{"formula": "TbLiTe2", "sg": "P-421m, #113", "xc": "ML-r²SCAN+rVV10 and r²SCAN", "e⁻ polaron eff. mass [mₑ]": 0.55}